Surrogate-model predictions

Calculations on the 0 state of N on the Si site paired with a Si vacancy in 4H-SiC with ML-estimated r2SCAN yield a migration barrier of 6.6 eV.
With estimated HSE06, we obtain for Au at a site normally held by Si immediately neighbouring the Cu_i defect in diamond cubic Si in Fd-3m (remark: shallow levels aren't counted) a transition level above valence band (0/-1) of 0.74 eV.
Calculations on Si-site Mo with an adjacent Si vacancy in CoSi2 in Fm-3m (fluorite-type) with estimated r2SCAN yield a migration barrier of 2.14 eV.
With surrogate r2SCAN, we obtain for Pd atom at an interstitial site in the +4 charge state in Al2O3 in R-3c (corundum) a migration energy of 4.17 eV.
Calculations on the first-neighbour pair formed by the C_O substitutional defect and a single Te atom replacing O in fluorite CeO2 with estimated HSE06 yield a binding energy (positive if they attract) (between neutral defects) of 1.49 eV.
Calculations on the Al_W-Ti_W complex in bulk 2H-WSe2 with ML-predicted HSE06 (remark: shallow levels aren't counted) yield a -2/-3 ionization level above the VBM of 0.91 eV.
With estimated HSE06, we obtain for Re on Al's site next to interstitial vanadium (V, which isn't a vacancy) in wurtzite AlN in P63mc a binding energy Eb (neutral defects, energy cost of separating the pair) of 1.83 eV.
Calculations on the Co interstitial in the first coordination shell of Ti on the Zr sublattice in monoclinic ZrO2 in P21/c with ML-HSE06 yield a complex binding energy, Ti_Zr(-1) + Co_i(+1) → Ti_Zr–Co_i(0) of 0.64 eV.
With ML-predicted HSE06, we obtain for Cl on O's site next to a vacancy of O in litharge-type SnO a binding energy (positive if they attract) (Fermi level at the conduction band's bottom) of 0.25 eV.
Calculations on the B_Mg-K_Mg pair in rock-salt MgO with ML-estimated HSE06 (remark: shallow levels aren't counted) yield a +2/+1 level below the conduction band minimum of 6.13 eV.
Calculations on the Sn interstitial [+2] in zircon, ZrSiO4 with ML-estimated r2SCAN yield a hopping barrier for long-range diffusion of 0.72 eV.
Calculations on a Te atom occupying an O site paired with a Na interstitial in monoclinic HfO2 with ML-predicted HSE06 yield a complex binding energy for total charge -1 of 0.86 eV.
Calculations on the Cl_O-V_Be complex in wurtzite BeO with surrogate HSE06 yield a binding energy (positive if they attract) (Cl_O(+1) + v_Be(-2) → Cl_O–v_Be(-1)) of 3.25 eV.
With ML-predicted HSE06, we obtain for Nb on the B sublattice with substitutional Si on the B site as its nearest neighbour in BN in F-43m (remark: shallow levels aren't counted) a ε(+1/0) − E_V of 4.53 eV.
With ML-predicted HSE06, we obtain for nickel replacing a lanthanum atom paired with zirconium at a lanthanum site in A-La2O3 a neutral-state association energy of 3.95 eV.
With ML-HSE06, we obtain for the P_S-Zr_Zn complex in sphalerite (ZnS) (remark: shallow levels aren't counted) a ε(0/-1) referenced to the valence band edge of 2.84 eV.
Calculations on Ca substituting for Zn next to Li substituting for Zn in zinc-blende ZnSe with surrogate HSE06 yield a binding energy (positive if they attract) (Ca_Zn(0) + Li_Zn(-1) + h⁺ → Ca_Zn–Li_Zn(0)) of 0.11 eV.
With surrogate HSE06, we obtain for an extra, interstitial Cr atom beside substitutional Sb on the Ge sublattice in tetragonal GeO2 a binding energy for E_F pinned at mid-gap of -0.77 eV.
Calculations on Lu on the Zn site paired with a Zn vacancy carrying total charge -1 in wurtzite ZnO with estimated HSE06 yield a long-range migration barrier of 1.37 eV.
Calculations on substitutional Ge on the Ca site adjacent to one La atom in place of a host Ca atom in CaF2 in Fm-3m with ML-predicted HSE06 yield a binding energy for Ge_Ca(+2) + La_Ca(+1) → Ge_Ca–La_Ca(+3) of -0.4 eV.
With ML-predicted r2SCAN, we obtain for migration of interstitial silicon in YOF in R-3m (rhombohedral, charge 0) a migration barrier of 1.35 eV.
With ML-HSE06, we obtain for the Sc-on-Ga substitution adjacent to Mg occupying one Ga site in β-Ga2O3 a binding energy in the neutral charge state of 0.06 eV.
With ML-r2SCAN, we obtain for the La_Sc–V_Sc complex with charge -3 in bixbyite Sc2O3 a migration barrier of 2.93 eV.
Calculations on P at a site normally held by Te paired with the Zn_Cd substitutional defect at nearest-neighbour distance in zinc-blende CdTe in F-43m with ML-predicted HSE06 (remark: shallow levels aren't counted) yield a transition level above valence band (+1/-1) of 0.2 eV.
Calculations on S_int in charge state 0 in LaAlO3 (rhombohedral) with ML-predicted r2SCAN yield an energy barrier for diffusion (excluding formation) of 1.24 eV.
With estimated HSE06, we obtain for one N atom in place of a host Ge atom and interstitial Ni side by side in germanium a binding energy for N_Ge(+1) + Ni_i(0) → N_Ge–Ni_i(+1) of 0.4 eV.
Calculations on the vanadium interstitial next to a substitutional gallium impurity at the phosphorus site in zinc-blende indium phosphide in F-43m with ML-HSE (remark: shallow levels aren't counted) yield a (+/2+) defect level above the top of the valence band of 0.22 eV.
With ML-estimated HSE06, we obtain for the nearest-neighbour configuration of Sb on the Mo sublattice and the Be_Mo substitutional defect in 2H-MoS2 in P63/mmc a neutral-state association energy of 0.5 eV.
With ML-estimated r2SCAN, we obtain for Cr migration by the interstitial mechanism in HfZrO4 in Pc (ordered ferroelectric, charge +2) a diffusion barrier of 2.53 eV.
Calculations on vacancy-assisted diffusion of substitutional vanadium on N sites in rock salt TiN in No. 225 with ML-r2SCAN yield a migration barrier of 3.59 eV.
Calculations on a complex of an Ag_Ga substitution and germanium replacing a gallium atom in wurtzite GaN in P63mc with ML-HSE06 yield a defect-pair binding energy for Ag_Ga(-1) + Ge_Ga(+1) → Ag_Ga–Ge_Ga(0) of 0.63 eV.
Calculations on Zr replacing an Y atom beside a Ti_Y substitution in cubic Y2O3 with ML-estimated HSE06 (remark: shallow levels aren't counted) yield a ε(+2/+1) above the valence band maximum of 3.58 eV.